Surrogate-model predictions

formula	space group	system	method	remark	transition level for +4/+2 relative to the VBM [eV]
o-HfO2	Pca21	substitutional nitrogen on the oxygen sublattice beside arsenic substituting for hafnium	estimated HSE06	shallow levels aren't counted	1.66